crystal	functional	remark	work of separation [J/m²]
film of Zn (0001) on B-terminated VB2 (0001)	ML-r2SCAN+rVV10	this method failed a lab check	1.8
film of K (110) on KCl (001)	ML-r2SCAN+rVV10	this method failed a lab check	0.2
film of Al3Sc (111) on TiAl-terminated Ti3AlN (001)	ML-r2SCAN+rVV10	this method failed a lab check	2.6
film of Ca (001) on B-terminated Ta2B (001)	ML-r2SCAN+rVV10	this method failed a lab check	2.1